# Predictions of a model fitted to DFT for possibly hypothetical materials (not calculations)

[ML-r2SCAN+rVV10] cubic titanium nitride (100) deposited on cubic thorium mononitride (100) (remark: this method failed a lab check): work of separation = 1.5 J m⁻²
[ML-r2SCAN+U and HSE06] Na2GeVO5 (P4/nmm): electronic part of the relative permittivity (εel) = 3.0